## AuGa5 intermetallic (space group I4/mcm), (101) face
ML-r2SCAN meta-GGA results
vacuum work function: 4.29 eV

## Ca3Cd3Ga8 intermetallic (space group Immm), (010) face
ML-r2SCAN meta-GGA results
vacuum work function: 3.93 eV